crystal	space group	theory	absolute value of the hydrostatic piezoelectric charge coefficient [pC/N]
orthorhombic As16Ba7CuFe8O44	#38	ML-r²SCAN+U and HSE06	3.12